1. Sc2ZnSn2 (space group P4/mbm), neutral vacancy on the zinc sublattice (V_{Zn}), Zn-rich: ML-r2SCAN E_f 0.7 eV